Approximate values: calculated results with some random noise added.

For the Eb for Fᵢ[1+] + Oᵢ[0] ⇌ (Fᵢ–Oᵢ)[1+] (isolated defects minus complex) for a pair made of the F interstitial and the O interstitial in zinc-blende SiGe (alloy with ordered site occupancy) (remark: F_i(+1) can rearrange into a lower defect; F_i can rearrange into a lower defect), the approximate HSE value is about 1.1 eV.
For reference, the approximate HSE Eb for Fermi level at the valence band maximum (isolated defects minus complex) for Ga on Zn's site next to interstitial H in wurtzite ZnO (P63mc) is -0.4 eV.
For a pair made of the O self-interstitial and the O self-interstitial in C-type Y₂O₃, the Eb for Oᵢ[2-] + Oᵢ[0] ⇌ (Oᵢ–Oᵢ)[2-] (isolated defects minus complex) at the approximate PBE0 level of theory is 0.74 eV.
[approximate HSE] The Eb for Fermi level at the valence band maximum (isolated defects minus complex) for a pair made of substitutional In and the Cu interstitial in diamond cubic Si is about 0.84 eV.
For the Eb for Oᵢ[1+] + Oᵢ[1+] ⇌ (Oᵢ–Oᵢ)[2+] (isolated defects minus complex) of a pair made of the O self-interstitial and the O self-interstitial in cubic Y₂O₃, approximate PBE0 yields -0.38 eV.
In approximate HSE, the Eb for Vac_Ga[2-] + Vac_O[2+] ⇌ (Vac_Ga–Vac_O)[0] (isolated defects minus complex) associated with a gallium–oxygen divacancy in β-Ga₂O₃ (C2/m, No. 12) (remark: v_Ga–v_O can rearrange into a lower defect; the host may rearrange around v_Ga(-2); v_Ga can rearrange into a lower defect) is 3.18 eV.
This section concerns a pair made of a La dopant on a Hf site and a S dopant on an O site in monoclinic HfO₂ (remark: a level of La_Hf–S_O may be missing), whose Eb for La_Hf[1-] + S_O[0] ⇌ (La_Hf–S_O)[1-] (isolated defects minus complex) in approximate HSE is 0.38 eV.
In approximate HSE, the Eb for Fermi level at the conduction band minimum (isolated defects minus complex) associated with a pair made of a Ta dopant on a Hf site and a Zr dopant on a Hf site in ferroelectric orthorhombic HfO₂ (remark: some electrons of Ta_Hf–Zr_Hf(-5) may be the host's own; Ta_Hf–Zr_Hf(-5) may not be converged; some electrons of Ta_Hf(-5) may be the host's own; Ta_Hf(-5) may not be converged) is about 0.11 eV.
Approximate HSE puts the Eb for Ga_Zn[1+] + Hᵢ[1+] ⇌ (Ga_Zn–Hᵢ)[2+] (isolated defects minus complex) for a pair made of a Ga dopant on a Zn site and the H interstitial in wurtzite ZnO at -0.37 eV.
Applied to a pair made of a F dopant on an O site and a Ga dopant on a Hf site in HfZrO₄ (Pc, No. 7, alloy with ordered site occupancy) (remark: the host may rearrange around F_O–Ga_Hf(-2)), approximate HSE gives the Eb for F_O[1-] + Ga_Hf[1-] ⇌ (F_O–Ga_Hf)[2-] (isolated defects minus complex) as 0.8 eV.
The approximate HSE functional places the Eb for Fermi level at the conduction band minimum (isolated defects minus complex) for a pair made of a Be dopant on a Si site and a P dopant on a Si site in 4H-SiC at about 1.17 eV.
